Machine-learning estimates, not calculations

* ZrO2 (P21/c), Mn_Zr-V_Zr pair [-3], monoclinic: ML-HSE06 long-range migration barrier 2.86 eV